Learned estimates of DFT results for real and hypothetical materials (not calculations):

crystal; space group; system; method; remark; IP [eV]
orthorhombic O2 Pt1; Pnnm; (010) face, from the bulk band edges; ML-hybrid DFT (HSE06); -; 8.42
orthorhombic Ni1 O2 S1 Zn2; Cmc21; (100) face, from the bulk band edges; ML-hybrid DFT (HSE06); -; 6.44
rhombohedral Cr1 Fe1 O3; R-3; (0001) face, from the bulk band edges; ML-hybrid DFT (HSE06); -; 5.61
monoclinic O2 Sn1 Sr1; P21/c; (001) face, from the bulk band edges; ML-hybrid DFT (HSE06); -; 4.47
orthorhombic Nd2 O5 Sn1; Pnma; (101) face, from the bulk band edges; ML-DFT (r2SCAN); 4f levels left out; 6.02
rhombohedral B2 Ba1 S4; R-3c; (10-10) face, from the bulk band edges; ML-hybrid DFT (HSE06); -; 6.97
SrCaSb3; P21/c; (001) surface, from the bulk band edges; ML-hybrid DFT (HSE06); -; 3.33
orthorhombic Ga1 O3 Y1; Pnma; (101) face, from the bulk band edges; ML-hybrid DFT (HSE06); -; 7.48
ZnHgO2; R-3m; (0001) surface, from the bulk band edges; ML-hybrid DFT (HSE06); -; 6.37
Rb2AgAs; Cmcm; (001) surface, from the bulk band edges; ML-hybrid DFT (HSE06); -; 2.76
tetragonal Ba1 Fe2 S4; I4/m; (100) face, from the bulk band edges; ML-DFT (r2SCAN); -; 5.95
rhombohedral Mg3 O8 P2; R-3m; (11-20) face, from the bulk band edges; ML-hybrid DFT (HSE06); -; 8.82
C4H8BNaO4; P-1; (110) surface, from the bulk band edges; ML-DFT (r2SCAN); -; 6.25
rhombohedral F6 Ge1 Sr1; R-3; (01-12) face, from the bulk band edges; ML-hybrid DFT (HSE06); -; 11.16
Zn2As2O7; P-1; (001) surface, from the bulk band edges; ML-hybrid DFT (HSE06); -; 9.01
triclinic K4 Mg1 Mo3 O12; P-1; (-111) face, from the bulk band edges; ML-hybrid DFT (HSE06); -; 7.59
NaBeB3O6; Pna21; (010) surface, from the bulk band edges; ML-DFT (r2SCAN); -; 7.75
AgAlS2; I-42d; (110) surface, from the bulk band edges; ML-hybrid DFT (HSE06); -; 6.86
orthorhombic Bi1 N2 Sc1; Pmc21; (010) face, from the bulk band edges; ML-hybrid DFT (HSE06); -; 4.44
tetragonal Ag2 Be1 Ge1 S4; I-42m; (001) face, from the bulk band edges; ML-r2SCAN+rVV10; -; 4.74
tetragonal Al2 Sn1 Te1; I-42d; (101) face, from the bulk band edges; ML-r2SCAN+rVV10; -; 4.79
monoclinic Cr1 F5; C2/c; (10-1) face, from the bulk band edges; ML-DFT (r2SCAN); -; 9.30
rhombohedral O6 Te1 Tl6; R-3; (01-12) face, from the bulk band edges; ML-hybrid DFT (HSE06); -; 5.11
tetragonal O4 Si1 Ti1; I41/acd; (112) face, from the bulk band edges; ML-hybrid DFT (HSE06); -; 9.02